Within ML-DFT-HSE06, monoclinic Y<sub>3</sub>MgO<sub>7</sub> (space group Pm) is found to have a high-frequency dielectric constant of 3.61. Within ML-r²SCAN+rVV10 with HSE06 band edges, P4/mmm NbRu(111) on Pbcm TlF(100) (remark: this method failed a lab check) is found to have an electron injection barrier of 0.49 eV.